## In(101) deposited on La2SiO5(100) (X1 oxyorthosilicate type)
ML-r²SCAN+rVV10 with HSE06 band edges results
ΦBn: 2.25 eV

## NiAl(110) deposited on V2O5(001) (shcherbinaite type)
ML-r²SCAN+rVV10 with HSE06 band edges results
ΦBn: 0.38 eV

## Al(111) deposited on ZrO2(110) (polar orthorhombic hafnia structure)
ML-r²SCAN+rVV10 with HSE06 band edges results
ΦBn: 1.32 eV

## Be(0001) deposited on SrMoO4(112) (scheelite type)
ML-r²SCAN+rVV10 with HSE06 band edges results
ΦBn: 1.04 eV

## Re(0001) deposited on BaO-terminated BaZrO3(001) (cubic perovskite type)
ML-r²SCAN+rVV10 with HSE06 band edges results
ΦBn: 1.52 eV

## Pb(111) deposited on LaInO3(010) (orthorhombic perovskite type)
ML-r²SCAN+rVV10 with HSE06 band edges results
ΦBn: 1.61 eV

## Ce(001) deposited on ZnGa2O4(001) (spinel type)
ML-r²SCAN+rVV10 with HSE06 band edges results
ΦBn: 0.06 eV

## Fe(110) deposited on BeAl2O4(101) (olivine type)
ML-r²SCAN+rVV10 with HSE06 band edges results
ΦBn: 4.28 eV

## Au(111) deposited on Si-terminated La2SiO5(010) (X1 oxyorthosilicate type)
ML-r²SCAN+rVV10 with HSE06 band edges results
ΦBn: 3.15 eV

## Cr(110) deposited on Ca-terminated CaSnO3(010) (orthorhombic perovskite type)
ML-r²SCAN+rVV10 with HSE06 band edges results
ΦBn: 0.13 eV

## Cd(0001) deposited on SiO2(110) (rutile structure)
ML-r²SCAN+rVV10 with HSE06 band edges results
ΦBn: 2.51 eV

## CuAu(101) deposited on ZrO2(−111) (baddeleyite structure)
ML-r²SCAN+rVV10 with HSE06 band edges results
ΦBn: 1.72 eV

## Re(0001) on NaCl(001) (rock salt structure)
ML-r²SCAN+rVV10 with HSE06 band edges results
ΦBn: 2.85 eV

## Mo(110) on YF3(111) (β-YF3 structure)
ML-r²SCAN+rVV10 with HSE06 band edges results
ΦBn: 3.65 eV

## Re(0001) deposited on Si3N4(10−10) (β-silicon nitride structure)
ML-r²SCAN+rVV10 with HSE06 band edges results
ΦBn: 3.51 eV

## Ta(110) deposited on MgWO4(−111) (wolframite type)
ML-r²SCAN+rVV10 with HSE06 band edges results
ΦBn: 0.72 eV

## Ag(111) deposited on Li2O(110) (antifluorite type)
ML-r²SCAN+rVV10 with HSE06 band edges results
ΦBn: 3.91 eV

## Bi(0001) on Sr2TiO4(001) (K2NiF4 structure)
ML-r²SCAN+rVV10 with HSE06 band edges results
ΦBn: 2.09 eV

## Sn(100) deposited on Ga2O3(100) (β-gallia structure)
ML-r²SCAN+rVV10 with HSE06 band edges results
ΦBn: 0.50 eV

## Co(0001) deposited on In2O3(0001) (corundum structure)
ML-r²SCAN+rVV10 with HSE06 band edges results
ΦBn: -0.25 eV

## Ru(0001) on SiC(11−20) (4H structure)
ML-r²SCAN+rVV10 with HSE06 band edges results
ΦBn: 1.61 eV

## CuPd(110) deposited on MgWO4(010) (wolframite type)
ML-r²SCAN+rVV10 with HSE06 band edges results
ΦBn: 1.14 eV

## Mo(110) deposited on MgGa2O4(001) (spinel type)
ML-r²SCAN+rVV10 with HSE06 band edges results
ΦBn: 1.12 eV

## Ag(111) deposited on NaF(001) (rock salt type)
ML-r²SCAN+rVV10 with HSE06 band edges results
ΦBn: 4.25 eV